Output of a DFT surrogate for possibly hypothetical materials.

We ran ML-r²SCAN+U on tetragonal AlNiLiF6 (#102) and found that its electron mass (in the ab plane) is 32 m_e.

We ran ML-r2SCAN on trigonal IrAlBaO6 (#149) and found that its electron mass (in the ab plane) is 5.7 m_e.

We ran ML-r2SCAN on trigonal TlF3 (#165) and found that its electron mass (in the ab plane) is 0.40 m_e.

When SnGe2Cl6 (P-3m1) is calculated with ML-r²SCAN+rVV10, the electron mass (in the ab plane) is 0.35 m_e.